YAuOSe in Cmme
functional: ML-DFT-r2SCAN
electron band mass: 0.70 m_0

orthorhombic LiMnIr6 in Immm
functional: ML-DFT-r2SCAN
predicted Eg: 0.00 eV

melt-quenched amorphous In12Ge22Se66 (at.%)
functional: ML-r2SCAN+rVV10
remark: a learned potential made the glass
material density: 4.57 g/cm³

InGaO3 in R-3, Si on Ga's site, in the growth that favours it most
functional: ML-r2SCAN with HSE06 band edges
remark: further charges may be stable
defect formation energy E^f for a mid-gap Fermi level: -0.66 eV

amorphous Ge33Ga19Se48
functional: ML-r2SCAN with HSE06's shift
remark: a learned potential made the glass; this method failed a lab check
predicted band gap energy by the Tauc method: 0.89 eV

TiTe on top of In2AsP (001)
functional: ML-DFT-r2SCAN
interfacial energy: -0.07 J/m^2

ErSb (100) (Fm-3m)/Rb2O (100) (Fm-3m) interface
functional: ML-r2SCAN+rVV10 with HSE06 band edges
remark: this method failed a lab check; 4f levels left out
ΦBn: 2.17 eV

Sc3RhGa5 in P-62m
functional: ML-DFT-r2SCAN
plasma frequency ωp: 3.15 eV

cubic SrLaIr4(110) surface in F-43m
functional: ML-RPBE
E_ads(H) from RPBE: -0.82 eV

cubic ordered Ga0.75Al0.25(211) surface in Pm-3m
functional: ML-DFT-r2SCAN
electron work function: 4.21 eV

Fd-3m ScNi2(100) on P63mc CdSe(10-10)
functional: ML-r2SCAN+rVV10 with HSE06 band edges
remark: this method failed a lab check
ΦBn: -0.15 eV

amorphous As10Sb3Se87
functional: ML-DFT-HSE06
remark: a learned potential made the glass
predicted band gap Eg excluding band-tail states: 2.07 eV